Surrogate-model predictions

P42/mnm TaO2(100) on Pm-3m CuAu3(100) by ML-estimated r2SCAN+rVV10 → work of separation 1.13 J/m2
Pm-3m FeNi3(110) on P63/mmc InSe(0001) by ML-estimated r2SCAN+rVV10 (remark: this method failed a lab check: work of separation) → work of separation 1.49 J/m2
Ga(010) on Ti2N(111) (anti-rutile structure) by ML-estimated r2SCAN+rVV10 (remark: this method has passed no lab check, and failed one on pairs that react) → work of separation 2.35 J/m2
SiO2(10-10) (P3_221)/CuBS2(101) (I-42d) by ML-estimated r2SCAN+rVV10 → work of separation 1.86 J/m2
Ta2Si(101) (I4/mcm)/BaTe(100) (Fm-3m) by ML-estimated r2SCAN+rVV10 (remark: this method failed a lab check: work of separation) → work of separation 1.14 J/m2
SrS(100) (Fm-3m)/CaMg2N2(0001) (P-3m1) by ML-estimated r2SCAN+rVV10 → work of separation 0.56 J/m2
MgBr2(0001) (P-3m1)/Bi2Te2Se(0001) (R-3m) by ML-estimated r2SCAN+rVV10 → work of separation 0.19 J/m2
Fm-3m Al(110) on R-3m TlBiS2(10-14) by ML-estimated r2SCAN+rVV10 (remark: this method failed a lab check: work of separation) → work of separation 1.01 J/m2
ThN(111) (Fm-3m)/HgI2(001) (P4_2/nmc) by ML-estimated r2SCAN+rVV10 (remark: this method failed a lab check: work of separation) → work of separation 2.21 J/m2
AgMg(110) deposited on O-terminated PtCoO2(01−11) (delafossite structure) by ML-estimated r2SCAN+rVV10 (remark: this method has passed no lab check, and failed one on pairs that react) → work of separation 2.55 J/m2
TiAl(101) deposited on V2C(110) (ζ-Fe2N structure) by ML-estimated r2SCAN+rVV10 (remark: this method has passed no lab check, and failed one on pairs that react) → work of separation 4.02 J/m2
Xe(111) (Fm-3m)/BaF2(111) (Fm-3m) by ML-estimated r2SCAN+rVV10 → work of separation 0.16 J/m2
TiC(100) (Fm-3m)/LaSn3(100) (Pm-3m) by ML-estimated r2SCAN+rVV10 → work of separation 1.59 J/m2
Im-3m V(100) on I4/mcm Ta2B(101) by ML-estimated r2SCAN+rVV10 → work of separation 5.26 J/m2
ZrSiS(001) (P4/nmm)/Nb3Se4(11-20) (P6_3/m) by ML-estimated r2SCAN+rVV10 → work of separation 0.47 J/m2
Ti8C5(01-12) (R-3m)/Sn(100) (I4_1/amd) by ML-estimated r2SCAN+rVV10 → work of separation 2.43 J/m2